# A fitted model's guesses for known or invented materials

We ran ML-r2SCAN with spin–orbit coupling on Sr₂LiGeO₄F (space group P2₁/m) and found that its r2SCAN gap with the coupling is 4.95 eV. We ran ML-r2SCAN on CrAuSe₂ (space group R3̄m) and found that its largest spin moment within a sphere is 2.89 μB. When Cu₂Ti₃ScHfGe₅ (space group P4mm) is calculated with ML-r2SCAN, the reflectance (550 nm) is 49.9 %. When Sc₆SiAs₂Se₃ (space group C2/m) is calculated with ML-r2SCAN, the interband ε2 (1.25 eV) is 5.69. We ran ML-r2SCAN on Sr3Pt4Ge4 (space group C2/m) and found that its absorption of a small sphere in water (400 to 700 nm) is 25.8 μm²/μm³. When the ZrAg–InAlAs₂ (110) interface is calculated with ML-r2SCAN with HSE06 band edges (remark: this method failed a lab check), the hole barrier is 0.98 eV. When Cu₅Si₂S₇ (space group C2) is calculated with ML-r2SCAN, the reflectance (450 nm) is 22.7 %. When P63/mmc Cd(0001) on Fm-3m LaS(100) is calculated with ML-r2SCAN+rVV10, the shortest distance across is 3.16 Å.